Values estimated by a neural network for materials that may not exist.

Calculations on GdTa₃Bi₃AsO₁₆ (Pmn2₁) with ML-r²SCAN+U shifted to the HSE06 gap yield a η_max of an ideal 0.5 μm thick solar cell (direct transitions only) of 0.0 %.
Calculations on C₇H₈N₄F (P2₁) with ML-r²SCAN+rVV10 shifted to the HSE06 gap yield a η_max of an ideal 0.5 μm thick solar cell (direct transitions only) of 0.0 %.
With ML-r²SCAN shifted to the HSE06 gap, we obtain for InScO₃ (R-3) a η_max of an ideal 0.5 μm thick solar cell (direct transitions only) of 0.0 %.
Calculations on Ba₂PdPtO₆ (P-3m1) with ML-r²SCAN shifted to the HSE06 gap yield a η_max of an ideal 0.5 μm thick solar cell (direct transitions only) of 2.6 %.